rhombohedral HgIn(01-12) with a cubic HoTl(111) overlayer by ML-r2SCAN+rVV10 → shortest distance across 3.01 Å
β-YSF(0001) with a rhombohedral Sb₂Te₃(0001) overlayer by ML-r2SCAN+rVV10 → shortest distance across 3.10 Å
half-Heusler YNiSb(110) with a L10 NbIr(100) overlayer, coincidence cell 2 by ML-r2SCAN+rVV10 → shortest distance across 2.48 Å
R-3m PdCoO2(01-12) on P6/mmm MgB2(10-11) by ML-r2SCAN+rVV10 → shortest distance across 1.44 Å
CsCl-type NdHg(100) with a D8m V₅Si₃(101) overlayer by ML-r2SCAN+rVV10 → shortest distance across 2.71 Å
γ-Bi₂MoO₆(120) with a rhombohedral NdAlO₃(01-12) overlayer by ML-r2SCAN+rVV10 → shortest distance across 2.04 Å
tetragonal SrMoO₄(112) with a face-centered cubic Ag(110) overlayer by ML-r2SCAN+rVV10 → shortest distance across 2.29 Å
rhombohedral RbLaS₂(10-14) with an orthorhombic K₂Se₃(100) overlayer, coincidence cell 2 by ML-r2SCAN+rVV10 → shortest distance across 2.89 Å
Fm-3m Au(110) on Fd-3m MgIn2S4(100) by ML-r2SCAN+rVV10 → shortest distance across 2.38 Å
I4/mmm TaNi2(001) on Cmcm TiSi2(010) by ML-r2SCAN+rVV10 → shortest distance across 2.23 Å
monoclinic Ba₂Bi₂O₅(10-1) with a trigonal Ac₂O₃(0001) overlayer by ML-r2SCAN+rVV10 → shortest distance across 2.42 Å
hexagonal CdS(0001)A with a cubic Co₂MnGa(110) overlayer by ML-r2SCAN+rVV10 → shortest distance across 2.22 Å
monoclinic ScTaO₄(010) with a fcc Ni(111) overlayer, coincidence cell 3 by ML-r2SCAN+rVV10 → shortest distance across 2.01 Å
F-43m CuI(110) on Pnma YCrO3(100) by ML-r2SCAN+rVV10 → shortest distance across 1.90 Å
trigonal TiTe₂(0001) with a γ′-Cu₃Al(001) overlayer by ML-r2SCAN+rVV10 → shortest distance across 2.55 Å
tetragonal MgSiAs₂(001) with a monoclinic HfTe₃(001) overlayer by ML-r2SCAN+rVV10 → shortest distance across 2.63 Å